calcium metasilicate (CaSiO3) (P-1), Li on the Ca site / ML-HSE06 (remark: further charges may be stable) / ε(0/−) − Ev 0.95 eV
CaMg2Se3 (C2/c), N on the Se site / ML-r²SCAN with HSE06 band edges (remark: further charges may be stable) / ε(0/−) − Ev 0.39 eV
Be2SnGeAs4 (I-4), Ga on the Ge site / ML-r²SCAN with HSE06 band edges (remark: further charges may be stable) / ε(0/−) − Ev 0.01 eV
LiInMo3O8 (P3m1), H at an interstitial site / ML-r²SCAN with HSE06 band edges (remark: further charges may be stable) / ε(0/−) − Ev 2.39 eV
CaIrF6 (R-3), F vacancy defect / ML-r²SCAN with HSE06 band edges (remark: further charges may be stable) / ε(0/−) − Ev 2.74 eV
Hf2ON2 (I4/mmm), Br on the O site / ML-HSE06 (remark: further charges may be stable) / ε(0/−) − Ev 3.10 eV
silica (SiO2) (Cc), As on the O site / ML-HSE06 (remark: further charges may be stable) / ε(0/−) − Ev 4.98 eV
calcium thiogallate (CaGa2S4) (Fddd), N on the S site / ML-r²SCAN with HSE06 band edges (remark: further charges may be stable) / ε(0/−) − Ev 0.97 eV
gold(III) phosphate (AuPO4) (P2_12_12), Ho on the Au site / ML-HSE06 (remark: further charges may be stable; 4f levels left out) / ε(0/−) − Ev 2.85 eV
AlPO4 (Cmcm), N on O's site / ML-HSE06 (remark: further charges may be stable) / ε(0/−) − Ev 2.77 eV
Sc2O3 (C2/m), Sb on O's site / ML-r²SCAN with HSE06 band edges (remark: further charges may be stable) / ε(0/−) − Ev 3.29 eV
Bi(HGeO3)(GeO3) (Cc), Sn on the Bi site / ML-r²SCAN+rVV10 with HSE06 band edges (remark: further charges may be stable) / ε(0/−) − Ev 2.41 eV
ordered ZnSe0.8S0.2 (R3m), Li on the Zn site / ML-r²SCAN with HSE06 band edges (remark: further charges may be stable) / ε(0/−) − Ev 0.12 eV
Mn2TeF2 (I4/mmm), antisite Te on the F sublattice / ML-r²SCAN with HSE06 band edges (remark: further charges may be stable) / ε(0/−) − Ev 0.35 eV
copper cadmium germanium selenide (Cu2CdGeSe4) (I-42m), vanadium on the Ge site / ML-HSE06 (remark: further charges may be stable) / ε(0/−) − Ev 0.36 eV
BaSrSe2O8 (P-1), N on O's site / ML-r²SCAN with HSE06 band edges (remark: further charges may be stable) / ε(0/−) − Ev 3.34 eV
Cd2SnSiAs4 (I-4), As vacancy defect / ML-HSE06 (remark: further charges may be stable) / ε(0/−) − Ev 0.72 eV
Mg4TiN4 (P-1), C on the N site / ML-r²SCAN with HSE06 band edges (remark: further charges may be stable) / ε(0/−) − Ev 1.37 eV
BaZn(BO3)F (P-6), N on the O site / ML-r²SCAN with HSE06 band edges (remark: further charges may be stable) / ε(0/−) − Ev 2.75 eV
calcium metaniobate (CaNb2O6) (Pbcn), H at an interstitial site / ML-r²SCAN with HSE06 band edges (remark: further charges may be stable) / ε(0/−) − Ev 4.51 eV
Zn(BF3)TiO3 (Pna2_1), interstitial O / ML-r²SCAN+rVV10 with HSE06 band edges (remark: further charges may be stable) / ε(0/−) − Ev 2.67 eV
KBeCdSnAs3 (R3m), Cd vacancy / ML-HSE06 (remark: further charges may be stable) / ε(0/−) − Ev 0.11 eV
ScTaO4 (P2/c), V on Sc's site / ML-r²SCAN with HSE06 band edges (remark: further charges may be stable) / ε(0/−) − Ev 4.37 eV
Sc3BTe6 (Cmc2_1), antisite Te on the B sublattice / ML-HSE06 (remark: further charges may be stable) / ε(0/−) − Ev 0.49 eV